InNaRb₂Br₄ (P2/m) by ML-r2SCAN+rVV10 => hole density of states mass 3.9 m_e
PtRbK₅Te₂ (Amm2) by ML-DD-r2SCANH with spin-orbit coupling => excess of the least direct gap over the band gap by DD-r2SCANH 0.027 eV